# Learned estimates of DFT results for real and hypothetical materials

compound & symmetry & system & method & E_f [eV] \\
\hline
K6AlSb3 & P21/m & neutral Sb vacancy, Sb-rich & ML-r2SCAN+rVV10 & 2.89 \\
AcB3Al4O12 & R-3m & neutral oxygen monovacancy (V_O), O-rich & ML-DFT-r2SCAN & 6.74 \\
NaRuO(AsO4) & C2/c & neutral oxygen monovacancy (V_O), O-rich & ML-DFT-r2SCAN & 2.35 \\
lanthanum magnesium titanate (La2MgTiO6) & I4/mmm & neutral lanthanum monovacancy (V_La), La-rich & ML-DFT-r2SCAN & 12.91 \\
Na3In2 & P4132 & neutral In vacancy, In-rich & ML-DFT-r2SCAN & 1.02 \\
AcFeO3 & Pnma & neutral O vacancy, O-rich & ML-DFT-r2SCAN & 4.91 \\
Ag2HgGeTeS3 & Cm & neutral silver monovacancy (V_Ag), Ag-rich & ML-DFT-r2SCAN & 0.43 \\
Ca2LaAgPBr5 & P-3m1 & neutral bromine monovacancy (V_Br), Br-rich & ML-r2SCAN+rVV10 & 3.93 \\
TaNi9In2 & R-3m & neutral In vacancy, In-rich & ML-DFT-r2SCAN & 2.14 \\
CdSc4Hf(AsO4)6 & Imm2 & neutral O vacancy, O-rich & ML-DFT-r2SCAN & 1.98 \\
Nb2AuIn & I4/mmm & neutral indium monovacancy (V_In), In-rich & ML-DFT-r2SCAN & 2.53 \\
ScTi2PN & Cmcm & neutral nitrogen monovacancy (V_N), N-rich & ML-DFT-r2SCAN & 4.58 \\